Surrogate-model predictions

{"compound": "Im-3m Ta(100) on P-3m1 CaZn2As2(10-11)", "method": "ML-r2SCAN+rVV10", "remark": "this method failed a lab check: work of separation", "work of separation [J/m²]": 2.1}
{"compound": "CuAu₃(110) (Pm-3m) on a NdPt₂(110) (Fd-3m) substrate", "method": "ML-r2SCAN+rVV10", "work of separation [J/m²]": 3.28}